Surrogate-model predictions

## 4H-SiC in P63mc, Al on C's site next to vanadium (V, which isn't a vacancy) on Si's site
surrogate HSE results
binding energy Eb (Al_C^•• + vanadium_Si^• → (Al_C-vanadium_Si)^•••, energy released on pairing): 0.45 eV

## ferroelectric orthorhombic HfO2, lanthanum dopant on a hafnium site paired with an iron dopant on a hafnium site (La_Hf–Fe_Hf)
ML-HSE results
binding energy Eb (n-type limit, EF = Ec, energy released on pairing): -0.1 eV

## C in Fd-3m, No. 227, tellurium on a lattice site paired with magnesium on a lattice site (Te_C–Mg_C)
ML-HSE results
binding energy Eb (n-type limit, EF = Ec, energy released on pairing): 2.16 eV

## zinc-blende GaAs in F-43m, No. 216, vanadium interstitial paired with a gallium-on-arsenic antisite
ML-estimated HSE results
binding energy Eb (neutral defects, energy released on pairing): 2.27 eV

## ordered Hf0.5Zr0.5O2 in Pc, No. 7, phosphorus dopant on a zirconium site paired with a lanthanum dopant on a zirconium site (P_Zr–La_Zr), compositionally ordered alloy
ML-predicted HSE results
binding energy Eb (La_Zr′ + P_Zr′′′ → (La_Zr-P_Zr)′′′′, energy released on pairing): 0.05 eV

## w-AlN, silicon dopant on an aluminum site paired with a sodium dopant on an aluminum site (Si_Al–Na_Al)
ML-estimated HSE results
binding energy Eb (p-type limit, EF = Ev, energy released on pairing): 0.01 eV

## alpha-quartz SiO2 in P3221, No. 154, rhenium dopant on a silicon site paired with a carbon dopant on a silicon site (Re_Si–C_Si)
estimated HSE results
binding energy Eb (p-type limit, EF = Ev, energy released on pairing): -0.29 eV

## wurtzite GaN in P63mc, F on N's site next to Se on N's site
surrogate HSE results
binding energy Eb (neutral defects, energy released on pairing): 0.71 eV

## beta-Si3N4 in P63/m, No. 176, yttrium dopant on a silicon site paired with an aluminum dopant on a silicon site (Y_Si–Al_Si)
ML-estimated HSE results
binding energy Eb (Al_Si′ + Y_Si′ → (Al_Si-Y_Si)′′, energy released on pairing): -0.72 eV

## Si in Fd-3m, No. 227, interstitial iron diffusion, diamond-cubic, q = +2
estimated r²SCAN results
migration barrier: 0.72 eV

## GaSb in F-43m, Re migration by the vacancy mechanism, zinc-blende, on Ga's site, paired with a vacancy of Ga, charge +2
estimated HSE results
migration barrier: 1.87 eV

## zinc-blende BAs, silicon dopant on an arsenic site paired with a lutetium dopant on a boron site (Si_As–Lu_B)
estimated HSE results
binding energy Eb (neutral defects, energy released on pairing): 0.28 eV